Estimated by a model fitted to DFT

Pm-3m SrTl(110) on Pn-3m SiC2N4(110) was studied in ML-r²SCAN+rVV10 (remark: this method failed a lab check: work of separation), where its work of separation W_sep equals 0.8 J/m2.
Co (0001) on LaPO₄ (001) was studied in ML-r²SCAN+rVV10 (remark: this method failed a lab check: a work of adhesion's change between two substrates), where its work of separation W_sep equals 0.8 J/m2.
Pna21 CdP2(100) on Cmcm Gd3NbO7(010) was studied in ML-r²SCAN+rVV10, where its work of separation W_sep equals 0.6 J/m2.
Within ML-r²SCAN+rVV10, P63/mmc Nb2GaC(0001) on Pnma GdGaO3(001) (remark: this method failed a lab check: work of separation) is found to have a work of separation W_sep of 3 J/m2.
an Ag (111) (Fm3̄m)/SnTe (100) (Fm3̄m) junction was studied in ML-r²SCAN+rVV10 (remark: this method failed a lab check: work of separation), where its work of separation W_sep equals 1.1 J/m2.
Within ML-r²SCAN+rVV10, an InTaO₄ (110) (P2/c)/NaNO₃ (101̄4) (R3̄c) junction is found to have a work of separation W_sep of 0.8 J/m2.
Within ML-r²SCAN+rVV10, a PtTe₂ (0001) (P3̄m1)/TaAs (103) (I4₁md) junction is found to have a work of separation W_sep of 0.6 J/m2.
a Ta₂Si (112) (I4/mcm)/Cu₃Al (021) (Pmmn) junction was studied in ML-r²SCAN+rVV10, where its work of separation W_sep equals 3.8 J/m2.
a Li (110) (Im3̄m)/PbS (100) (Fm3̄m) junction was studied in ML-r²SCAN+rVV10 (remark: this method failed a lab check: work of separation), where its work of separation W_sep equals 1.4 J/m2.
Sr (001) on Pb-terminated PbTiO₃ (100) was studied in ML-r²SCAN+rVV10 (remark: this method failed a lab check: a work of adhesion's change between two substrates), where its work of separation W_sep equals 1 J/m2.
a Nb₃Ge (111) (Pm3̄n)/C (0001) (P6₃/mmc) junction was studied in ML-r²SCAN+rVV10, where its work of separation W_sep equals 1 J/m2.
Pm-3n Mo3Si(100) on I4/mmm ZrH2(112) was studied in ML-r²SCAN+rVV10, where its work of separation W_sep equals 3.8 J/m2.